Machine-learning estimates, not calculations

InGaZnO4 (space group P2/m), N on O's site next to Ta on In's site, an ordered alloy by estimated HSE06 -> binding energy (positive if they attract) (N_O(+4) + Ta_In(+2) → N_O–Ta_In(+6)) -1.97 eV
wurtzite GaN, complex of a Cl interstitial and a H interstitial by ML-predicted HSE06 (remark: shallow levels aren't counted) -> transition level above valence band (+2/+1) 1.75 eV
wurtzite BeO, complex of a substitutional Re impurity at the Be site and a N interstitial by ML-HSE06 (remark: shallow levels aren't counted) -> transition level above valence band (-3/-4) 8.72 eV
HfZrO4 (space group Pc), complex of a substitutional B impurity at the Zr site and a Hf vacancy, an ordered alloy by ML-HSE06 -> binding energy (positive if they attract) (between neutral defects) 1.18 eV
α-SnO (space group P4/nmm), complex of a substitutional Mn impurity at the Sn site and a Fe interstitial by ML-HSE06 -> binding energy (positive if they attract) (Fermi level at mid-gap) 0.82 eV
hexagonal La2O3 (space group P-3m1), diffusion of O-site Se via O vacancies, q=0 by ML-estimated r2SCAN -> migration barrier 2.89 eV
α-quartz SiO2 (space group P3221), Sn on Si's site next to a vacancy of Si by surrogate HSE06 -> binding energy (positive if they attract) (Sn_Si(0) + v_Si(0) → Sn_Si–v_Si(0)) 1.53 eV
monoclinic Ga2O3, complex of a substitutional Al impurity at the Ga site and a substitutional Si impurity at the O site by ML-predicted HSE06 (remark: shallow levels aren't counted) -> transition level above valence band (0/-1) 3.58 eV
3C-SiC (space group F-43m), vacancy of Si next to interstitial vanadium (V, which isn't a vacancy) by ML-estimated HSE06 (remark: shallow levels aren't counted) -> transition level above valence band (0/-1) 2.03 eV
Rh (space group Fm-3m), Zr migration by the vacancy mechanism, fcc, on Rh's site, paired with a vacancy of Rh by ML-estimated r2SCAN -> migration barrier 1.94 eV
zinc blende GaAs (space group F-43m), complex of a substitutional Be impurity at the Ga site and an As self-interstitial by ML-estimated HSE06 (remark: shallow levels aren't counted) -> transition level below conduction band (0/-1) 0.2 eV
monoclinic ZrO2, complex of a substitutional Al impurity at the Zr site and a Be interstitial by ML-estimated HSE06 (remark: shallow levels aren't counted) -> transition level above valence band (+1/-1) 4.57 eV
zinc blende SiGe, complex of a substitutional F impurity at the Si site and a substitutional K impurity at the Si site, an ordered alloy by ML-estimated HSE06 -> binding energy (positive if they attract) (F_Si(-1) + K_Si(-1) → F_Si–K_Si(-2)) 2.04 eV
zinc blende AlAs (space group F-43m), Si_i diffusion, q=0 by estimated r2SCAN -> migration barrier 0.84 eV
diamond cubic Si (space group Fd-3m), Ag on Si's site next to Li on Si's site by ML-predicted HSE06 (remark: shallow levels aren't counted) -> transition level above valence band (0/-1) 0.6 eV
tungstenite (WS2) (space group P6_3/mmc), complex of a substitutional Ti impurity at the W site and a substitutional Zr impurity at the W site by surrogate HSE06 (remark: shallow levels aren't counted) -> transition level below conduction band (-1/-2) 0.98 eV
ordered zinc blende InGaAs2 (space group P-4m2), B_i diffusion, q=+3 by surrogate HSE06 -> migration barrier 1.23 eV
zinc blende GaP (space group F-43m), complex of a substitutional Na impurity at the Ga site and a substitutional Sc impurity at the Ga site by ML-estimated HSE06 -> binding energy (positive if they attract) (between neutral defects) 0.12 eV
rutile GeO2 (space group P4_2/mnm), complex of a substitutional Mo impurity at the Ge site and a H interstitial by ML-HSE06 -> binding energy (positive if they attract) (Mo_Ge(+2) + H_i(+1) → Mo_Ge–H_i(+3)) -0.61 eV
rutile (TiO2), complex of a substitutional F impurity at the O site and a substitutional N impurity at the O site by surrogate HSE06 -> binding energy (positive if they attract) (F_O(+1) + N_O(+4) → F_O–N_O(+5)) -0.01 eV
HfO2 (space group Pca2_1), complex of a substitutional Ba impurity at the Hf site and a Be interstitial by ML-HSE06 -> binding energy (positive if they attract) (between neutral defects) 6.85 eV
wurtzite AlN (space group P63mc), La on Al's site next to Y on Al's site by surrogate HSE06 -> binding energy (positive if they attract) (between neutral defects) -0.04 eV
MgO (space group Fm-3m), Ca on Mg's site next to Sc on Mg's site by ML-predicted HSE06 (remark: shallow levels aren't counted) -> transition level above valence band (0/-1) 6.46 eV
h-BN (space group P63/mmc), interstitial Mn next to interstitial Mn by ML-HSE06 (remark: shallow levels aren't counted) -> transition level below conduction band (+1/0) 1.58 eV